ML-r²SCAN predicts that Ta3Au on Ge(111) has a γ_int of 0.73 J/m^2.
ML-r2SCAN with HSE06's shift gives TiSbS glass (atomic ratio Ti:Sb:S = 43:30:27) (remark: a learned potential made the glass; this method failed a lab check) an estimated Tauc bandgap Eg of 1.83 eV.
ML-r2SCAN+rVV10 with HSE06 band edges gives R-3 Y6WO12(11-20) on P-4m2 Ga2AsP(100) [zincblende (110)] a valence band offset of the film with respect to the substrate of -1.77 eV.
ML-r2SCAN+rVV10 gives a (0001)-oriented surface of Ag8Bi3Sr in R3m a surface energy per unit area of 0.87 J/m^2.
ML-r²SCAN predicts that S6SbTb2Tl3 in C2/m has an average electron effective mass of 0.29 m₀.
ML-r2SCAN+rVV10 gives trigonal Ba3MgNb2O9(11-20) covered by rhombohedral LaCuO2(01-12) (remark: this method failed a lab check) a work of separation (WoS) of 1.10 J/m^2.
ML-HSE predicts that a (100)-oriented surface of O4SrY2 in Pnma (from the bulk band edges) has an ionization potential (IP) of 4.66 eV.
ML-r2SCAN+rVV10 with HSE06 band edges predicts that a cubic ScSe(100)/Bi2CoO6(101) (P4_2/mnm) stack, fit 2 (remark: this method failed a lab check) has a ΦBn of -0.71 eV.
ML-r²SCAN predicts that the (111) surface of WRe2N3 in P4/mmm has a WF of 4.88 eV.
ML-r²SCAN predicts that amorphous Nb92Ga8 oxynitride with 13% N (remark: a learned potential made the glass) has a zero-frequency dielectric constant of 25.3.
ML-r²SCAN predicts that CaFeZr3 in Pm-3m has a Drude plasma frequency of 2.95 eV.
ML-r²SCAN gives the (105) surface of Re2IrAl2 in I4/mmm a WF of 4.94 eV.
ML-r²SCAN predicts that a (101)-oriented surface of OSb3Y4 in I-42d has a surface energy per unit area of 0.78 J/m^2.
ML-r2SCAN+rVV10 predicts that a (130)-oriented surface of RbS3YZn in Cmcm has an ionization potential (IP) of 5.09 eV.
ML-HSE06 + SOC predicts that the GaAsSb (93.75% Sb)/Hg0.3125Zn0.6875Se0.125Te0.875 heterojunction, (001) orientation, at the in-plane lattice constant of In0.3125Ga0.6875Sb (remark: this method failed a lab check) has a conduction band offset of the second layer with respect to the first layer of 0.14 eV.
ML-r²SCAN gives Li2Mg3S6Sn in C2/m (remark: without LO-TO splitting) a maximum zone-center phonon frequency (no LO-TO splitting) of 361 cm^-1.